Machine-learning estimates, not calculations

1. TaC (Fm-3m), Mg migration by the vacancy mechanism, rock-salt, on C's site, paired with a vacancy of C: ML-estimated r²SCAN migration barrier 4.11 eV
2. cubic YAG (Y3Al5O12) (Ia-3d, no. 230), Sb(i) diffusion, garnet, triply positive: ML-r²SCAN migration barrier 1.37 eV
3. cubic calcium fluoride (CaF2) (Fm-3m, no. 225), migration of the K(Ca)–V(Ca) pair, fluorite-type, triply negative: ML-r²SCAN migration barrier 2.39 eV
4. LiTaO3 (R3c), Ru migration by the interstitial mechanism, rhombohedral, charge +4: ML-estimated HSE migration barrier 3.2 eV
5. cubic silicon carbide (SiC) (F-43m, no. 216), P(i) diffusion, 3C, doubly positive: ML-estimated r²SCAN migration barrier 2.18 eV
6. Si2N2O (Cmc21), B migration by the interstitial mechanism, orthorhombic, charge +1: ML-r²SCAN migration barrier 1.52 eV
7. cubic cuprous oxide (Cu2O) (Pn-3m, no. 224), N(i) diffusion, cuprite, singly positive: surrogate r²SCAN migration barrier 0.99 eV
8. cadmium telluride (CdTe), migration of the C(Te)–V(Te) pair, doubly negative: surrogate HSE migration barrier 1.9 eV
9. aluminum arsenide (AlAs), migration of the Ta(Al)–V(Al) pair, singly negative: ML-predicted r²SCAN migration barrier 2.01 eV
10. CoSi2 (Fm-3m), O migration by the vacancy mechanism, fluorite-type, on Si's site, paired with a vacancy of Si: ML-estimated r²SCAN migration barrier 1.92 eV
11. MoS2 (P63/mmc), I migration by the interstitial mechanism, bulk 2H, charge -1: ML-estimated r²SCAN migration barrier 1.04 eV
12. tetragonal titanium dioxide (TiO2) (P42/mnm, no. 136), Ni(i) diffusion, rutile, net charge 0: ML-predicted HSE migration barrier 0.66 eV
13. monoclinic hafnium oxide (HfO2) (P21/c, no. 14), In(i) diffusion, monoclinic, singly positive: ML-r²SCAN migration barrier 2.18 eV
14. Ga2O3 (C2/m), Re migration by the vacancy mechanism, β-phase, on Ga's site, paired with a vacancy of Ga, charge -1: surrogate HSE migration barrier 3.19 eV
15. gallium phosphide (GaP), B(i) diffusion, triply positive: ML-r²SCAN migration barrier 1.18 eV
16. cubic zirconium nitride (ZrN) (Fm-3m, no. 225), migration of the Sc(N)–V(N) pair, rock-salt: ML-predicted r²SCAN migration barrier 3.7 eV
17. ZrO2 (P42/nmc), Cl migration by the vacancy mechanism, tetragonal, on O's site, paired with a vacancy of O, charge +1: ML-estimated r²SCAN migration barrier 2.23 eV
18. rhombohedral alumina (Al2O3) (R-3c, no. 167), migration of the Nb(Al)–V(Al) pair, corundum, singly negative: ML-estimated r²SCAN migration barrier 2.8 eV
19. cubic boron arsenide (BAs) (F-43m, no. 216), Sb(i) diffusion, zinc-blende, net charge 0: surrogate r²SCAN migration barrier 1.57 eV
20. tetragonal ordered In0.5Ga0.5As (P-4m2, no. 115), Ru(i) diffusion, ordered zinc-blende, triply positive: ML-estimated r²SCAN migration barrier 0.99 eV
21. hexagonal beryllium oxide (BeO) (P63mc, no. 186), migration of the S(O)–V(O) pair, wurtzite, doubly positive: ML-estimated r²SCAN migration barrier 2.9 eV
22. GaSb (F-43m), Zr migration by the interstitial mechanism, zinc-blende, charge +1: estimated r²SCAN migration barrier 1.69 eV
23. hexagonal tungsten disulfide (WS2) (P63/mmc, no. 194), Cl(i) diffusion, bulk 2H, singly positive: surrogate r²SCAN migration barrier 0.84 eV
24. hexagonal tantalum nitride (TaN) (P-6m2, no. 187), migration of the Pd(N)–V(N) pair, WC-type: ML-r²SCAN migration barrier 4.76 eV
25. hexagonal tungsten diselenide (WSe2) (P63/mmc, no. 194), B(i) diffusion, bulk 2H, singly negative: ML-r²SCAN migration barrier 1.18 eV
26. tetragonal zirconium silicate (ZrSiO4) (I41/amd, no. 141), Ag(i) diffusion, zircon-type, doubly positive: surrogate r²SCAN migration barrier 0.26 eV
27. orthorhombic titanium disilicide (TiSi2) (Fddd, no. 70), migration of the P(Ti)–V(Ti) pair, C54: ML-estimated r²SCAN migration barrier 3.64 eV
28. tetragonal tin monoxide (SnO) (P4/nmm, no. 129), Sc(i) diffusion, tetragonal, triply positive: ML-r²SCAN migration barrier 0.91 eV
29. YOF (R-3m), As migration by the interstitial mechanism, rhombohedral, charge +1: surrogate HSE migration barrier 1.37 eV
30. cubic carbon (C) (Fd-3m, no. 227), Ag(i) diffusion, diamond-cubic, singly positive: surrogate r²SCAN migration barrier 2.73 eV
31. Si (Fd-3m), Nb migration by the vacancy mechanism, diamond-cubic, on Si's site, paired with a vacancy of Si, charge +2: ML-r²SCAN migration barrier 2 eV
32. cubic yttrium oxide (Y2O3) (Ia-3, no. 206), Ge(i) diffusion, bixbyite, doubly positive: ML-HSE migration barrier 1.68 eV